# Values estimated by a neural network for known or invented materials (not first-principles results)

Compound & Space group & Case & Method & Remark & Result \\
\hline
a-Si-Ga-O (cation ratio Si:Ga = 96:4) & - & - & ML-r2SCAN with HSE06's shift & a learned potential made the glass; this method failed a lab check & predicted band gap energy by the Tauc method 7.19 eV \\
Hg3MnTe4 & P-43m & (100) surface & ML-r2SCAN+rVV10 & - & VBM depth below vacuum 5.22 eV \\
scandium molybdenum iron carbide ScMo$_{2}$Fe$_{2}$C$_{4}$ & P-3m1, trigonal & (01-14) face & ML-DFT (r2SCAN) & - & surface energy γ 1.91 J/m2 \\
Pd$_{3}$W gate on a-HfO$_{2}$ & - & - & ML-DFT (r2SCAN) & a learned potential made the glass; this method failed a lab check & Φ$_{m}$,eff 4.45 eV \\
a-Si$_{0.5}$C$_{0.5}$:H (18 at.% H, mass density 1.916 g cm⁻³) & - & - & ML-r2SCAN+rVV10 & a learned potential made the glass & Young's modulus 114 GPa \\
MgIn$_{2}$Pd$_{2}$ intermetallic & R-3m, rhombohedral & - & ML-GW (G₀W₀@r2SCAN) & - & predicted energy band gap 0.27 eV \\
VMnIrAl intermetallic & F-43m, cubic & - & ML-hybrid DFT (HSE06) & - & predicted energy band gap 0.54 eV \\
Er6Sc2S3O9 & Cm & - & ML-hybrid DFT (HSE06) & - & electronic dielectric constant 4.52 \\
monolayer GeS on Cd(0001) & - & - & ML-r2SCAN+rVV10 & - & unrelaxed W$_{sep}$ 0.50 J/m2 \\
Pd$_{2}$Si(0001)/Cu(111) interface & - & - & ML-r2SCAN+rVV10 & this method failed a lab check & work of separation 2.93 J/m2 \\
Ag$_{3}$NaS$_{8}$Tc$_{6}$Te$_{3}$ & R-3c, rhombohedral & - & ML-DFT (r2SCAN) & - & bulk elastic modulus 41.5 GPa \\
NiSi$_{2}$(110) (Fm-3m)/LuNbO$_{4}$(010) (C2/c) interface & - & - & ML-r2SCAN+rVV10 with HSE06 band edges & this method failed a lab check & n-type barrier height 0.58 eV \\
a-Si$_{22.8}$B$_{8.3}$Al$_{6.8}$O$_{49.7}$N$_{12.4}$ & - & - & ML-r2SCAN+rVV10 & a learned potential made the glass & formation energy E$_{f}$ -2.47 eV atom⁻¹ \\
Nb-terminated Nb$_{2}$AlC(0001)/Rh(111) interface & - & - & ML-r2SCAN+rVV10 & this method failed a lab check & work of separation 6.14 J/m2 \\
zinc nickel palladium oxide ZnNiPdO$_{4}$ & P4$_{1}$22, tetragonal & - & ML-hybrid DFT (HSE06) & - & static dielectric constant 10.0 \\
Fe$_{5}$Co$_{2}$Ni intermetallic & Pmm2, orthorhombic & (112) face & ML-DFT (r2SCAN) & - & work function 4.83 eV \\
Hg$_{2}$K$_{8}$Te$_{16}$Tl$_{5}$V & Cmm2, orthorhombic & - & ML-r2SCAN+rVV10 & - & ΔH$_{f}$ -0.66 eV atom⁻¹ \\
cesium lithium manganese selenide CsLiMnSe$_{2}$ & I-4m2, tetragonal & - & ML-r2SCAN+rVV10 & - & bulk elastic modulus 29.6 GPa \\
Si$_{0.15625}$Ge$_{0.84375}$/Si$_{0.65625}$Ge$_{0.34375}$, (001) orientation, at the in-plane lattice constant of Si$_{0.5}$Ge$_{0.5}$ & - & - & ML-HSE06 + SOC & this method failed a lab check & conduction-band edge of Si$_{0.65625}$Ge$_{0.34375}$ above that of Si$_{0.15625}$Ge$_{0.84375}$ -0.34 eV \\
a-Y$_{25.9}$Ca$_{17.4}$P$_{3.8}$O$_{27.5}$N$_{25.4}$ & - & - & ML-r2SCAN+rVV10 & a learned potential made the glass & mass per unit volume 4.16 g/cm^3 \\
K$_{2}$P$_{2}$S$_{6}$ & Immm, orthorhombic & (100) face & ML-r2SCAN+rVV10 & - & surface energy γ 0.21 J/m2 \\
CeMnCl6 & C2/c & - & ML-r2SCAN+rVV10 & - & electron effective mass m* 29 mₑ \\
lead orthogermanate & P2$_{1}$/c, monoclinic & (010) face & ML-DFT (r2SCAN) & - & surface energy γ 0.30 J/m2 \\
Cu$_{2}$PtZn intermetallic & Fm-3m, cubic & Cu$_{\mathrm{i}}$ migration, path: the easiest & ML-r2SCAN on a learned potential's paths & - & migration barrier E$_{m}$ 0.22 eV \\
lithium technetium nitride Li$_{5}$TcN$_{4}$ & Pmmn, orthorhombic & - & ML-r2SCANh & - & static dielectric constant 9.1 \\
AgMg$_{5}$Si$_{4}$Zn$_{12}$ & P2/m, monoclinic & (10-1) face & ML-RPBE & - & E$_{ad}$ of H using RPBE 0.02 eV \\
lithium iridium germanide Li$_{2}$IrGe & F-43m, cubic & - & ML-DFT (PBEsol) & - & bulk elastic modulus 119 GPa \\
1L-GeS/TiN(110) & - & - & ML-r2SCAN+rVV10 with HSE06 band edges & this method failed a lab check & n-type barrier height 1.23 eV \\
amorphous SiO2/HfO2 with an oxide layer of 75% P and 25% Be & - & - & ML-DFT (r2SCAN) & a learned potential made the glass; this method failed a lab check; the HfO2 is largely crystalline & gate threshold voltage shift -0.312 V \\
rhodium containing dissolved indium at 600 kelvin & - & - & ML-DFT (r2SCAN) & - & grain-boundary segregation free energy ΔG$_{seg}$ -0.53 eV \\
amorphous zirconium sodium oxide (Zr$_{0.72}$Na$_{0.28}$O$_{1.58}$) & - & - & ML-DFT (r2SCAN) & a learned potential made the glass & static dielectric constant ε$_{0}$ 19.3 \\
titanium vanadium oxide Ti$_{2}$VO$_{6}$ & Pnnm, orthorhombic & Vac$_{\mathrm{O}}$ center & ML-r2SCAN with HSE06 band edges & further charges may be stable & E(1+/0) - E$_{VBM}$ 2.44 eV \\